Surrogate-model predictions

[ML-estimated HSE06] monoclinic HfO2 (P21/c), nearest-neighbour configuration of the Zr_Hf substitutional defect and Cd substituting for Hf: binding energy associated with Cd_Hf(-2) + Zr_Hf(0) → Cd_Hf–Zr_Hf(-2) = 0.07 eV
[surrogate r2SCAN] hexagonal La2O3, Zr on interstitial sites [+2]: migration barrier = 1.58 eV
[ML-estimated HSE06] θ-Al2O3, Na at an interstitial site and an extra H atom between lattice sites on neighbouring sites: binding energy, neutral complex from neutral partners = 4.2 eV
[ML-estimated HSE06] bulk 2H-WSe2, first-neighbour pair formed by one C atom in an interstitial position and Cl on the Se sublattice (remark: shallow levels aren't counted): +3/+2 transition level relative to the CBM (downward) = 1.29 eV